Estimates, from a fitted model

ML-estimated energy gap [eV]
B0.3C0.7: 1.83
V2CoNa0.02Ag0.98O7: 1.72
triclinic K2Si(NaS2)2 (space group #2): 3.71
InSb0.62As0.38: 0.11
RbDy1.5Er0.5Ag3Te5: 1.15
Mn2.1Pd0.9TeO6: 1.77
SrPr2PdSeO8: 2.17
K6CdTe2Ir2O14: 1.31